Machine-learning estimates, not calculations

When Pm-3m YAg(100) on Fm-3m RbBr(100) is calculated with estimated r2SCAN+rVV10 (remark: this method failed a lab check: work of separation), the W_sep is 0.3 J/m².
We ran estimated r2SCAN+rVV10 on nickel monosilicide (001) deposited on sodium bromide (100) (remark: this method failed a lab check: work of separation) and found that its W_sep is 0.4 J/m².